Surrogate-model predictions:

| crystal | functional | remark | per-atom formation energy [eV/atom] |
|---|---|---|---|
| amorphous Ni76Zr17Si7 | ML-r²SCAN | a learned potential made the glass | -0.29 |
| non-crystalline Ge0.79B0.21O1.09N0.54 | ML-r2SCAN+rVV10 | a learned potential made the glass | -1.33 |
| non-crystalline Al0.34Y0.34Si0.32O0.36N0.87 | ML-r2SCAN+rVV10 | a learned potential made the glass | -1.99 |
| non-crystalline ZrO2–Al2O3–B2O3 (67.5 mol% ZrO2, 21.2 mol% Al2O3, 11.3 mol% B2O3) | ML-r2SCAN+rVV10 | a learned potential made the glass | -3.35 |
| amorphous Sb20Te59S21 | ML-r2SCAN+rVV10 | a learned potential made the glass | 0.01 |
| amorphous Fe67B23Ta10 | ML-r²SCAN | a learned potential made the glass | 0.01 |
| non-crystalline GeO2–In2O3–SiO2 (78.7 mol% GeO2, 12.4 mol% In2O3, 9 mol% SiO2) | ML-r2SCAN+rVV10 | a learned potential made the glass | -1.81 |
| amorphous Al31Ge28Se41 | ML-r2SCAN+rVV10 | a learned potential made the glass | -0.56 |
| a-Co75Fe4Nb3B18 (at.%) | ML-r²SCAN | a learned potential made the glass | 0.03 |
| a-Ir64Zr20Nb12Cu4 (at.%) | ML-r²SCAN | a learned potential made the glass | -0.50 |
| amorphous Y47Pt29Si24 oxide | ML-r2SCAN+rVV10 | a learned potential made the glass | -3.03 |
| amorphous As30Te44Se26 | ML-r2SCAN+rVV10 | a learned potential made the glass | 0.07 |
| amorphous Nb56Mg44 oxynitride with 43% N | ML-r2SCAN+rVV10 | a learned potential made the glass | -2.14 |
| amorphous Ta44Hf39Nb17 oxide | ML-r2SCAN+rVV10 | a learned potential made the glass | -3.24 |
| non-crystalline La2O3–WO3–SnO2–SiO2 (21.2 mol% La2O3, 30.3 mol% WO3, 29.1 mol% SnO2, 19.4 mol% SiO2) | ML-r2SCAN+rVV10 | a learned potential made the glass | -2.76 |
| amorphous Si90Sc10 oxide | ML-r2SCAN+rVV10 | a learned potential made the glass | -3.03 |
| non-crystalline Sn17Sb12Te71 (at.%) | ML-r2SCAN+rVV10 | a learned potential made the glass | 0.00 |
| non-crystalline Y0.36Zr0.34Si0.3O0.75N0.72 | ML-r2SCAN+rVV10 | a learned potential made the glass | -2.55 |
| a-Ta71Zr29 (at.%) | ML-r²SCAN | a learned potential made the glass | 0.19 |
| amorphous Nb56La44 oxide | ML-r2SCAN+rVV10 | a learned potential made the glass | -3.30 |
| non-crystalline Ge30Te26Se44 (at.%) | ML-r2SCAN+rVV10 | a learned potential made the glass | -0.10 |
| non-crystalline Sb26Te31Se43 (at.%) | ML-r2SCAN+rVV10 | a learned potential made the glass | -0.05 |
| a-Mo74Ni26 (at.%, 2.225 g/cc) | ML-r2SCAN+rVV10 | a learned potential made the glass | 0.37 |
| amorphous Zr59Hf18Al14Si9 oxynitride with 40% N | ML-r2SCAN+rVV10 | a learned potential made the glass | -2.72 |